ML estimates for real and hypothetical materials

Compound	Space group	Method	Remark	Result
bilayer AlPS4	-	ML-r2SCAN+rVV10	this method failed a lab check	interlayer separation energy 0.20 J/m²
Al9Ge26As65 glass (at.%)	-	ML-HSE06	a learned potential made the glass	predicted electronic gap not counting tail states 1.8 eV
Fm-3m NiSi2(111) on Cc Cu2SiSe3(010)	-	ML-r2SCAN+rVV10	this method failed a lab check	work of interfacial separation 1.2 J/m²
(0001) Ta2W3Si surface	P6_3/mmc	ML-RPBE	-	E_ad of O using RPBE -1.8 eV